Machine-learning estimates for real and hypothetical materials.

Task: estimate the ML-r²SCAN, quasi-harmonic to first order result for TiTaO4 in I4_1md, tetragonal.
Answer: α_V/3 at room temperature (r2SCAN) 3.5 ppm/K

Q: What does ML-r²SCAN+rVV10 give for melt-quenched amorphous Ge–Te–O (31 at.% Ge, 2.3 at.% Te and 66.7 at.% O) (remark: a learned potential made the glass)?
A: The density (d) is 3.76 g/cm^3.

Q: What does ML-PBE0 give for Ag4MgF6 in P4/mnc, tetragonal (remark: without LO-TO splitting)?
A: The maximum zone-center phonon frequency (no LO-TO splitting) is 497 cm^-1.

Q: What does ML-HSE06 give for the (131) surface of Y2Se3 in C2/m (from the bulk band edges)?
A: The VBM depth below vacuum is 5.66 eV.

Q: What does ML-r²SCAN give for Ba3Y8ZnO16 in P-4m2, tetragonal?
A: The high-frequency dielectric constant ε_∞ is 3.93.

Task: estimate the ML-r²SCAN+rVV10 with HSE06 band edges result for Pd(001)/Hf-terminated SrHfO3(010).
Answer: φ_Bn 3.15 eV

Q: What does ML-r²SCAN give for Ra2SiO4 in P2_13, cubic?
A: The estimated bandgap energy is 4.33 eV.

Task: estimate the ML-r²SCAN result for melt-quenched amorphous GeSbSe (atomic ratio Ge:Sb:Se = 8:23:69) (remark: a learned potential made the glass).
Answer: static dielectric constant 17.6

Task: estimate the ML-HSE06 result for In on Sn's site in Be2SnSiAs4 in I-4 (remark: further charges may be stable).
Answer: acceptor ionization energy (0/-) 0.03 eV

Q: What does ML-r²SCAN with HSE06 band edges give for a substitutional Li impurity at the Cd site (Li_Cd) in ordered AgCd0.5Zn1.5GaS4 in P1, triclinic (growth conditions giving the lowest defect formation energy) (remark: further charges may be stable)?
A: The formation energy with the Fermi level at midgap is -0.06 eV.

Q: What does ML-r²SCAN give for a TaIr3 contact to InAs(110)?
A: The interfacial energy γ is 1.44 J/m2.

Q: What does ML-r²SCAN give for a (10-10) slab of scandium(III) nitride (ScN) in P-6m2, hexagonal?
A: The specific surface energy is 1.41 J/m2.